- BaCa₃Ge₂ in Pmc2₁, at 300 K: ML-r²SCAN heat-capacity-weighted anharmonic linewidth (% of frequency) 2.32
- yttrium cyanamide in C2/m, (100) face: ML-r²SCAN height of occupied surface states above the valence-band maximum (VBM) 0.206 eV
- Y₃Mg₃In₂ in C2/m: ML-r²SCAN characteristic Debye temperature Θ 271 K
- Sr2Ta4SbIr3O18 in F222: ML-r²SCAN predicted E_gap with SO coupling 1.24 eV